Rough figures, taken from calculations and perturbed at random

- monoclinic HfO2 (P21/c), S substituting for O adjacent to Nb at a site normally held by Hf: approximate HSE06 (remark: a level of Nb_Hf–S_O may be missing) association energy for Nb_Hf(+1) + S_O(+2) → Nb_Hf–S_O(+3) -0.67 eV